## barium strontium indium oxide (BaSr2In2O6) (space group I4mm)
ML-r2SCAN results
formation energy: -2.42 eV atom⁻¹

## bismuth copper selenide (BiCuSe3) (space group R3)
ML-HSE06 results
high-frequency dielectric constant ε∞: 16.5